Here, Li<sub>2</sub>PbCl<sub>6</sub> has an ML-estimated elastic stiffness constant C11 of 35.6 GPa. Here, RbBaF3 has an ML-estimated elastic stiffness constant C11 of 81 GPa.